Estimates for ideal, clean interfaces

According to surrogate r²SCAN+rVV10, I4/mmm MoSi₂(001) on top of Fd3̄m Si(110) (remark: this method failed a lab check: work of separation) has an ideal work of separation (W_sep) of 2.6 J/m². According to surrogate r²SCAN+rVV10, Fm3̄m Pd(111) on top of P4₁32 Nb₃Al₂C(110) has an ideal work of separation (W_sep) of 4.62 J/m². At the surrogate r²SCAN+rVV10 level, Fm3̄m Rh(100) on top of Fd3̄m TiW(100) [bcc (100)] shows an ideal work of separation (W_sep) of 5.9 J/m². At the surrogate r²SCAN+rVV10 level, P6₃/mmc Mg(101̄1) on top of Pbam Bi₂Al₄O₉(100) (remark: this method failed a lab check: work of separation) shows an ideal work of separation (W_sep) of 1.17 J/m². According to surrogate r²SCAN+rVV10, F4̄3m ZnTe(110) on top of C2/m BaBiO₃(101̄) has an ideal work of separation (W_sep) of 0.95 J/m². At the surrogate r²SCAN+rVV10 level, Imma BaAg2(121) on P42/nmc ZrO2(100) (remark: this method failed a lab check: work of separation) shows an ideal work of separation (W_sep) of 0.94 J/m². According to surrogate r²SCAN+rVV10, P2₁/m HfS₃(001) on top of P3̄m1 Ge₂Sb₂Te₅(0001) has an ideal work of separation (W_sep) of 0.28 J/m². At the surrogate r²SCAN+rVV10 level, I4/mmm NbGa3(001) on Pm-3m NdCd(110) shows an ideal work of separation (W_sep) of 2.36 J/m². At the surrogate r²SCAN+rVV10 level, P63/mmc Ho(0001) on Fddd RuGa2(001) (remark: this method failed a lab check: work of separation) shows an ideal work of separation (W_sep) of 3.33 J/m². At the surrogate r²SCAN+rVV10 level, Imm2 Cu₂GeTe₃(010) on top of Pm3̄m ScPd₃(100) shows an ideal work of separation (W_sep) of 1.89 J/m². According to surrogate r²SCAN+rVV10, Fm3̄m Ag(111) on top of R3̄m TlSbTe₂(0001) (remark: this method failed a lab check: work of separation) has an ideal work of separation (W_sep) of 0.6 J/m². According to surrogate r²SCAN+rVV10, Pm-3m MgAu(100) on Pm-3m Ti3InN(100) has an ideal work of separation (W_sep) of 2.49 J/m².